| compound | symmetry | method | estimated energy gap [eV] |
|---|---|---|---|
| Sc4Ge4PO2F27 | Pm | ML-r2SCAN+rVV10 | 3.94 |